Learned estimates of DFT results:

crystal, symmetry, method, Drude plasma frequency [eV]
SrFe4P12 skutterudite, -, ML-r2SCAN, 1.42
Ca2YIn2, P4/mbm, ML-r2SCAN, 2.86
Sr3DyMn2O8, "Amm2, orthorhombic", ML-r2SCAN+U, 2.52
Sc2CrS4, "Fd-3m, cubic", ML-r2SCAN, 1.56
Ca3Ni4Pd8Pt2Rh15, "Imm2, orthorhombic", ML-r2SCAN, 3.31
Sr2Al3, "Cmmm, orthorhombic", ML-r2SCAN, 3.17
Pt2ZrIn, "Pmmn, orthorhombic", ML-r2SCAN, 4.38
Mo3Au, "P4/n, tetragonal", ML-r2SCAN, 4.63
Mg2Ga6Sn6TeIr3, "C2, monoclinic", ML-r2SCAN, 2.66
Sr2MgZnGe2, "Immm, orthorhombic", ML-r2SCAN, 1.28
La6Sn6SbRh, "P2/m, monoclinic", ML-r2SCAN, 2.17
Mn24Fe5, Fmm2, ML-r2SCAN, 1.87
Sc6PTe3Se2, C2/m, ML-r2SCAN+rVV10, 2.66
Sr7Si4Ge9, Fmm2, ML-r2SCAN, 2.51
NbPTe3Se, P4/nmm, ML-r2SCAN+rVV10, 3.05
Mn, P-1, ML-r2SCAN, 2.30